Machine-learning estimates, not calculations

| Crystal | Theory | Remark | Work of separation W_sep [J/m^2] |
|---|---|---|---|
| LuIr₂(110) (Fd3̄m) covered by Pd₁₆S₇(110) (I4̄3m) | ML-r²SCAN+rVV10 | - | 3.6 |
| Sb₂Se₃(100) (Pnma) covered by Co(100) (Fm3̄m) | ML-r²SCAN+rVV10 | this method failed a lab check: work of separation | 2.44 |
| Fd-3m ZrMo2(111) on I-42m V3S(110) | ML-r²SCAN+rVV10 | - | 4.14 |
| Fm-3m NaCl(100) on P-3m1 CaMg2Sb2(0001) | ML-r²SCAN+rVV10 | - | 0.46 |
| AgI(110) (F4̄3m) covered by ScAl₃(110) (Pm3̄m) | ML-r²SCAN+rVV10 | this method failed a lab check: work of separation | 1.2 |
| Ag₃Sn(001) (Pmmn) covered by TmIn₃(110) (Pm3̄m) | ML-r²SCAN+rVV10 | - | 1.6 |
| NbSe₂(0001) (P6₃/mmc) covered by CaTi₂O₄(010) (Cmcm) | ML-r²SCAN+rVV10 | - | 1.36 |
| Pb(001)/B-terminated TiB₂(0001) | ML-r²SCAN+rVV10 | this method has passed no lab check, and failed one on pairs that react | 2.04 |
| SrBi₂O₄(100) (C2/m) covered by Ti₂AlN(101̄0) (P6₃/mmc) | ML-r²SCAN+rVV10 | this method failed a lab check: work of separation | 0.73 |
| Bi₂Te₂S(0001) (R3̄m) covered by TiGe₂(010) (Fddd) | ML-r²SCAN+rVV10 | this method failed a lab check: work of separation | 0.45 |
| Sr(001) on CaTiO3(001) (orthorhombic perovskite structure) | ML-r²SCAN+rVV10 | this method failed a lab check: a work of adhesion's change between two substrates | 1.03 |
| NiTe₂(0001) (P3̄m1) covered by FeCo(110) (Pm3̄m) | ML-r²SCAN+rVV10 | - | 2.11 |